compound, space group, method, energy of the lowest-lying plasmon [eV]
ScAg12Ge7Pt6, Pm, ML-r²SCAN, 13
Mg4Hg9Ge3N2O2, Fm-3m, ML-r²SCAN+rVV10, 11
LaCuGe3Sb2P2, R3m, ML-r²SCAN+rVV10, 15
rhombohedral Ga8Co3Sb2IrAu6, "R-3m, #166", ML-r²SCAN, 14
orthorhombic HfAl3Ni2, "Fmm2, #42", ML-r²SCAN, 17
tetragonal Y2PtIr3Si4, "P-4m2, #115", ML-r²SCAN, 20
tetragonal Y2MnCuC, "P4/mmm, #123", ML-r²SCAN, 13
Sr2Pd3BiAs4, P-4m2, ML-r²SCAN+rVV10, 14
tetragonal Ba5In2Bi, "I4/mcm, #140", ML-r²SCAN, 9
tetragonal HfNi2Si3, "I4/mmm, #139", ML-r²SCAN, 20
hexagonal PPd2Sn, "P63/mmc, #194", ML-r²SCAN, 16
monoclinic LaPtSn3, "P21/m, #11", ML-r²SCAN, 13
monoclinic Sc6PtTe3S2, "C2/m, #12", ML-r²SCAN+rVV10, 17
orthorhombic Sr3Al2Ge3, "Cmcm, #63", ML-r²SCAN, 13
AuSnSe, Pnma, ML-r²SCAN+rVV10, 15
Hf6LiZr5, Cmmm, ML-r²SCAN, 16
La3Rh4Sb4, Immm, ML-r²SCAN, 14
orthorhombic MgAl3FeGe3, "Ima2, #46", ML-r²SCAN, 17
monoclinic CrMnAl24, "C2/m, #12", ML-r²SCAN, 17
La3Al9Sb2, Immm, ML-r²SCAN, 14
tetragonal V5Pd2, "I4/mmm, #139", ML-r²SCAN, 11
tetragonal Sr2Ag4VSb3, "P-4m2, #115", ML-r²SCAN, 12
hexagonal Ca3CrS5, "P63/mcm, #193", ML-r²SCAN, 1
hexagonal SrSn2, "P6/mmm, #191", ML-r²SCAN, 12